Estimates for ideal, clean interfaces

P63/mmc AuSn (10-10) deposited on Pnma Ni2Si (101)
functional: estimated r²SCAN+rVV10
interface separation energy: 2.05 J/m^2

Pm-3m YbIn (111) deposited on Fm-3m Al (111)
functional: estimated r²SCAN+rVV10
interface separation energy: 1.62 J/m^2

P-3m1 Ag2F(01-11) on Pm-3n W(111)
functional: estimated r²SCAN+rVV10
interface separation energy: 3.34 J/m^2

Pmmn CuTe (001) deposited on Imma BaAg2 (011)
functional: estimated r²SCAN+rVV10
interface separation energy: 0.88 J/m^2

Fm-3m Al (100) deposited on Immm K2PtS2 (011)
functional: estimated r²SCAN+rVV10
remark: this method failed a lab check: work of separation
interface separation energy: 0.41 J/m^2

I4/mmm In (101) deposited on Pnnm FeAs2 (001)
functional: estimated r²SCAN+rVV10
remark: this method failed a lab check: work of separation
interface separation energy: 1.7 J/m^2

P63/mmc PdTe (0001) deposited on P63/mmc Sr (0001)
functional: estimated r²SCAN+rVV10
interface separation energy: 2.49 J/m^2

Pmmn Cu3Al (100) deposited on P6222 NbGe2 (0001)
functional: estimated r²SCAN+rVV10
interface separation energy: 3.01 J/m^2

Pm-3m NbRh3 (111) deposited on Fm-3m RbF (100)
functional: estimated r²SCAN+rVV10
remark: this method failed a lab check: work of separation
interface separation energy: 0.56 J/m^2

Fd-3m ZrMo2 (100) deposited on Cmcm Gd3NbO7 (010)
functional: estimated r²SCAN+rVV10
remark: this method failed a lab check: work of separation
interface separation energy: 2.03 J/m^2

Cmcm DyCl3 (001) deposited on I4/mmm Sr3Ti2O7 (001)
functional: estimated r²SCAN+rVV10
interface separation energy: 0.36 J/m^2

Pm-3m VTc (111) deposited on P3121 GeO2 (10-10)
functional: estimated r²SCAN+rVV10
remark: this method failed a lab check: work of separation
interface separation energy: 3.62 J/m^2